Estimates from a network trained on simulations for materials that may not exist

- amorphous Ni47Pd26Li7N20: ML-DFT (r2SCAN) (remark: a learned potential made the glass) mean coordination 10.4
- amorphous Ge7P18Te38Se37: ML-r2SCAN+rVV10 (remark: a learned potential made the glass) mean coordination 2.4
- amorphous Ge16Sb24S60: ML-r2SCAN+rVV10 (remark: a learned potential made the glass) mean coordination 2.6
- amorphous Fe72Mo14Ti6B8: ML-DFT (r2SCAN) (remark: a learned potential made the glass) mean coordination 12.5